Q: What does ML-r2SCAN meta-GGA give for crystalline Ta3MoN4 on amorphous HfSiO4 with 7 O/nm² between them (remark: a learned potential made the glass; this method failed a lab check)?
A: The EWF is 5.70 eV.

Task: estimate the ML-r²SCAN+rVV10 result for Cu₂CdGeSe₃S (#8) (at 300 K).
Answer: lattice thermal conductivity κ_l in the absence of isotopic disorder 3.9 W m⁻¹ K⁻¹